Machine-learning estimates for known or invented materials (not first-principles results).

Task: estimate the ML-DFT-HSE06 result for antisite tantalum on the zinc sublattice in tetragonal Cu$_2$ZnTaTe$_4$ (I$\bar{4}$2m) (remark: further charges may be stable).
Answer: transition level above valence band (+1/0) 0.5 eV

Task: estimate the ML-DFT-HSE06 result for antisite tellurium on the magnesium sublattice in hexagonal MgTe (P6$_3$mc) (remark: further charges may be stable).
Answer: transition level above valence band (+1/0) 0.9 eV

Q: What does ML-r2SCAN+rVV10 with HSE06 band edges give for a La dopant on a Ra site in RaYAgSe3 (Cmcm) (remark: further charges may be stable)?
A: The transition level above valence band (+1/0) is 2.1 eV.

Task: estimate the ML-DFT-HSE06 result for nickel replacing sodium in triclinic Rb$_2$Na$_2$SiAs$_3$Se$_9$S (P$\bar{1}$) (remark: further charges may be stable).
Answer: transition level above valence band (+1/0) 1.0 eV

Q: What does ML-r2SCAN with HSE06 band edges give for a titanium monovacancy in orthorhombic Zn$_2$SnTiAs$_4$ (Pmn2$_1$) (remark: further charges may be stable)?
A: The transition level above valence band (+1/0) is 0.3 eV.

Task: estimate the ML-r2SCAN with HSE06 band edges result for a selenium interstitial in rhombohedral ZnBe$_3$Se$_4$ (R3m) (remark: further charges may be stable).
Answer: transition level above valence band (+1/0) 0.3 eV

Task: estimate the ML-DFT-HSE06 result for a Ti vacancy in BaTiN2 (P4/nmm) (remark: further charges may be stable).
Answer: transition level above valence band (+1/0) 1.0 eV

Q: What does ML-DFT-HSE06 give for nitrogen replacing silicon in orthorhombic SiSeS (Cmmm) (remark: further charges may be stable)?
A: The transition level above valence band (+1/0) is 0.8 eV.

Task: estimate the ML-DFT-HSE06 result for antisite tin on the zinc sublattice in tetragonal Na$_2$ZnSnS$_4$ (remark: further charges may be stable).
Answer: transition level above valence band (+1/0) 1.6 eV

Q: What does ML-DD-RSH-CAM give for an oxygen vacancy defect (Vac$_{\mathrm{O}}$) in IrSr$_{2}$SbO$_{6}$ (P2$_{1}$/c) (remark: further charges may be stable)?
A: The transition level above valence band (+1/0) is 1.1 eV.

Q: What does ML-DD-RSH-CAM give for a phosphorus monovacancy in orthorhombic RbBeP (Pnma) (remark: further charges may be stable)?
A: The transition level above valence band (+1/0) is 2.5 eV.

Q: What does ML-r2SCAN+rVV10 with HSE06 band edges give for an O dopant on a N site in C4H6AgN3 (I-42d) (remark: further charges may be stable)?
A: The transition level above valence band (+1/0) is 2.1 eV.

Task: estimate the ML-DFT-HSE06 result for Si on N's site in In2AlN3 (Cmc21) (remark: further charges may be stable).
Answer: transition level above valence band (+1/0) 1.4 eV

Q: What does ML-DFT-HSE06 give for calcium replacing strontium in orthorhombic SrBi$_3$CuS$_6$ (Pmc2$_1$) (remark: further charges may be stable)?
A: The transition level above valence band (+1/0) is 0.1 eV.

Task: estimate the ML-DD-RSH-CAM result for indium replacing magnesium in tetragonal Ag$_2$MgSiS$_4$ (I$\bar{4}$) (remark: further charges may be stable).
Answer: transition level above valence band (+1/0) 2.9 eV

Task: estimate the ML-DD-RSH-CAM result for antisite selenium on the antimony sublattice in cubic CuCdSbSe$_3$ (P2$_1$3) (remark: further charges may be stable).
Answer: transition level above valence band (+1/0) 0.7 eV

Task: estimate the ML-DFT-HSE06 result for hydrogen in an interstitial position in rhombohedral HgCdTeSe (R3m) (remark: further charges may be stable).
Answer: transition level above valence band (+1/0) 0.4 eV

Q: What does ML-DFT-HSE06 give for carbon replacing oxygen in orthorhombic Bi$_2$O$_2$(SeO$_4$) (Ccce) (remark: further charges may be stable)?
A: The transition level above valence band (+1/0) is 2.1 eV.

Q: What does ML-r2SCAN+rVV10 with HSE06 band edges give for indium replacing cadmium in cubic Cd$_3$ZnSe$_4$ (P$\bar{4}$3m) (remark: further charges may be stable)?
A: The transition level above valence band (+1/0) is 1.7 eV.

Q: What does ML-DFT-HSE06 give for Cl on O's site in Li4ScOsO6 (C2) (remark: further charges may be stable)?
A: The transition level above valence band (+1/0) is 2.1 eV.

Task: estimate the ML-r2SCAN with HSE06 band edges result for La on Cs's site in CsBF4 (Pnma) (remark: further charges may be stable).
Answer: transition level above valence band (+1/0) 8.1 eV

Q: What does ML-DFT-HSE06 give for antisite magnesium on the strontium sublattice in tetragonal SrMg$_3$ZrN$_4$ (I4$_1$/a) (remark: further charges may be stable)?
A: The transition level above valence band (+1/0) is 0.2 eV.

Q: What does ML-DFT-HSE06 give for chlorine replacing oxygen in orthorhombic MgTe$_2$O$_5$ (Pbcn) (remark: further charges may be stable)?
A: The transition level above valence band (+1/0) is 2.1 eV.

Q: What does ML-DFT-HSE06 give for hafnium replacing indium in cubic InAl$_3$P$_4$ (P$\bar{4}$3m) (remark: further charges may be stable)?
A: The transition level above valence band (+1/0) is 1.9 eV.

Task: estimate the ML-r2SCAN+rVV10 with HSE06 band edges result for F vacancy in SnGeF4 (P212121) (remark: further charges may be stable).
Answer: transition level above valence band (+1/0) 2.8 eV

Q: What does ML-r2SCAN+rVV10 with HSE06 band edges give for copper replacing mercury in rhombohedral HgIn$_4$As$_4$Se (R3m) (remark: further charges may be stable)?
A: The transition level above valence band (+1/0) is 0.0 eV.

Q: What does ML-r2SCAN with HSE06 band edges give for interstitial S in K2MgHfS4 (P2/m) (remark: further charges may be stable)?
A: The transition level above valence band (+1/0) is 0.5 eV.

Task: estimate the ML-r2SCAN with HSE06 band edges result for Se on Sb's site in Zr2Pt2GaSb (I-42d) (remark: further charges may be stable).
Answer: transition level above valence band (+1/0) 1.3 eV

Task: estimate the ML-DFT-HSE06 result for calcium replacing cadmium in monoclinic Au$_2$CdIn$_2$S$_5$ (Cm) (remark: further charges may be stable).
Answer: transition level above valence band (+1/0) 0.0 eV

Task: estimate the ML-DFT-HSE06 result for an oxygen monovacancy in cubic Sc$_2$(CO$_3$)$_3$ (I2$_1$3) (remark: further charges may be stable).
Answer: transition level above valence band (+1/0) 3.3 eV

Task: estimate the ML-r2SCAN+rVV10 with HSE06 band edges result for selenium replacing antimony in tetragonal Ca$_4$Sb$_2$O (I4/mmm) (remark: further charges may be stable).
Answer: transition level above valence band (+1/0) 1.6 eV

Task: estimate the ML-DD-RSH-CAM result for hydrogen in an interstitial position in orthorhombic Pm$_2$W$_3$O$_{12}$ (Pbcn) (remark: further charges may be stable; 4f levels left out).
Answer: transition level above valence band (+1/0) 6.0 eV